Values estimated by a neural network

Calculations on the SrCu$_{2}$O$_{2}$(100)/ZnAs(010) interface with ML-r2SCAN+rVV10 yield an interface dipole Δ of -1.1 eV. Calculations on the AlInAs$_{2}$(112) [zincblende (110)]/Cs$_{2}$SnCl$_{6}$(110) interface with ML-r2SCAN+rVV10 yield an interface dipole Δ of 0.4 eV. Calculations on the PrCd(110)/orthorhombic BiVO$_{4}$(010) interface with ML-r2SCAN+rVV10 yield an interface dipole Δ of -1.5 eV. With ML-r2SCAN+rVV10, we obtain for the NaBr(110)/La$_{2}$O$_{2}$Se(01$\bar{1}$1) interface an interface dipole Δ of 0.0 eV. With ML-r2SCAN+rVV10, we obtain for Pm-3m BaZrO3(110) on F-43m AlP(100), fit 2 an interface dipole Δ of -1.9 eV. With ML-r2SCAN+rVV10, we obtain for the BaAgSb(10$\bar{1}$2)/CaTiO$_{3}$(001) interface an interface dipole Δ of -0.2 eV. With ML-r2SCAN+rVV10, we obtain for Fd-3m La2Zr2O7(110) on Pnma Sr2Si(100) an interface dipole Δ of -0.1 eV. With ML-r2SCAN+rVV10, we obtain for the AcOBr(001)/ScAlO$_{3}$(100) interface an interface dipole Δ of -0.1 eV. Calculations on the Ba$_{3}$MgNb$_{2}$O$_{9}$(11$\bar{2}$0)/BaZrO$_{3}$(110) interface with ML-r2SCAN+rVV10 yield an interface dipole Δ of 0.1 eV. Calculations on the TaN(11$\bar{2}$0) [P$\bar{6}$2m]/CaO(100) interface, lattice match 2 with ML-r2SCAN+rVV10 yield an interface dipole Δ of 1.6 eV. Calculations on the Fe$_{2}$B(101)/Ba$_{4}$Ta$_{2}$O$_{9}$(0001) interface with ML-r2SCAN+rVV10 yield an interface dipole Δ of 3.4 eV. With ML-r2SCAN+rVV10, we obtain for Fm-3m ScSb(100) on I-42m Ag2ZnSnS4(001), fit 2 an interface dipole Δ of -0.2 eV. Calculations on Pm-3m ZrRu(110) on Fm-3m CaO(100), fit 2 with ML-r2SCAN+rVV10 yield an interface dipole Δ of 2.9 eV. With ML-r2SCAN+rVV10, we obtain for I4/m Hf4O5(100) on R-3m SmSI(0001) an interface dipole Δ of -1.0 eV. With ML-r2SCAN+rVV10, we obtain for the RuSi(110)/BaSnO$_{3}$(100) interface an interface dipole Δ of 1.3 eV. With ML-r2SCAN+rVV10, we obtain for the InF$_{3}$(0001)/KLaS$_{2}$(0001) interface an interface dipole Δ of 2.8 eV. With ML-r2SCAN+rVV10, we obtain for the SnO$_{2}$(100)/NbRuSb(100) interface, lattice match 2 an interface dipole Δ of 1.9 eV. Calculations on the CaF$_{2}$(111)/Na$_{2}$Se(111) interface with ML-r2SCAN+rVV10 yield an interface dipole Δ of 0.3 eV. With ML-r2SCAN+rVV10, we obtain for the GeS$_{2}$(001)/hexagonal MoTe$_{2}$(0001) interface an interface dipole Δ of 0.0 eV. With ML-r2SCAN+rVV10, we obtain for the Ta$_{2}$O$_{5}$(100)/InF$_{3}$(0001) interface an interface dipole Δ of -0.1 eV. With ML-r2SCAN+rVV10, we obtain for the KCl(100)/Sm$_{2}$O$_{2}$Se(01$\bar{1}$1) interface an interface dipole Δ of -1.1 eV. With ML-r2SCAN+rVV10, we obtain for P21/c As2Se3(010) on I-42d ZnGeAs2(100) an interface dipole Δ of 0.0 eV. With ML-r2SCAN+rVV10, we obtain for the Ru$_{4}$Si$_{3}$(001)/BeO(10$\bar{1}$0) interface an interface dipole Δ of 0.7 eV. With ML-r2SCAN+rVV10, we obtain for the CaSc$_{2}$O$_{4}$(100)/triclinic HfZrO$_{4}$(110) [baddeleyite (110)] interface an interface dipole Δ of -1.1 eV.